crystal, symmetry, theory, formation energy [eV per atom]
TiAg3O7, Amm2, ML-r²SCAN, -0.86
Ge8H12FeN2O4Te, Pmc2_1, ML-r2SCAN+rVV10, -0.43